Estimates for ideal, clean interfaces

crystal & theory & remark & interfacial work of separation [J/m2] \\
\hline
P42/mnm TaO2(100) on P63/mmc WS2(0001) & ML-predicted r²SCAN+rVV10 & this method failed a lab check: work of separation & 0.23 \\
FeAl$_{6}$(111) deposited on LiGa(100) & ML-predicted r²SCAN+rVV10 & - & 1.6 \\
orthorhombic SrZrO$_{3}$(001) deposited on Pr$_{2}$O$_{2}$Se(01-11) & ML-predicted r²SCAN+rVV10 & - & 1.11 \\
V$_{2}$AlC(0001) deposited on MgBr$_{2}$(0001) & ML-predicted r²SCAN+rVV10 & this method failed a lab check: work of separation & 0.31 \\
Pm-3n Nb3Te(111) on P-3m1 Sm2O2S(0001) & ML-predicted r²SCAN+rVV10 & this method failed a lab check: work of separation & 2 \\
P63/mmc Zr(0001) on P6/mmm NdGa2(10-12) & ML-predicted r²SCAN+rVV10 & - & 2.8 \\
AlF$_{3}$(01-12) deposited on SiO$_{2}$(100) (P4$_{1}$2$_{1}$2) & ML-predicted r²SCAN+rVV10 & - & 1.93 \\
Zr$_{3}$Te(110) deposited on SrRuO$_{3}$(010) & ML-predicted r²SCAN+rVV10 & - & 5.64 \\
Fd-3m HfW2(100) on P63/mmc AgAlO2(10-10) & ML-predicted r²SCAN+rVV10 & this method failed a lab check: work of separation & 2.56 \\
YSi(001) deposited on Rh(110) & ML-predicted r²SCAN+rVV10 & - & 4.12 \\
BaAg$_{2}$(011) deposited on AuSn$_{4}$(010) & ML-predicted r²SCAN+rVV10 & - & 1.14 \\
YRh$_{2}$(110) deposited on ZrSiSe(001) & ML-predicted r²SCAN+rVV10 & - & 1.72 \\
HfW$_{2}$(110) deposited on GaSb(110) & ML-predicted r²SCAN+rVV10 & this method failed a lab check: work of separation & 3.01 \\
C2/c Nb2O5(100) on R-3m KTbS2(10-14) & ML-predicted r²SCAN+rVV10 & - & 0.6 \\
MgWO$_{4}$(010)–Cr(110) interface & ML-predicted r²SCAN+rVV10 & this method failed a lab check: a work of adhesion's change between two substrates & 1.47 \\
BaI$_{2}$(001) deposited on tetragonal GeO$_{2}$(101) & ML-predicted r²SCAN+rVV10 & - & 0.54 \\